1. elemental bismuth-II, dilute limit of Ag doping: ML-r2SCAN+rVV10 heat of solution from its element 0.72 eV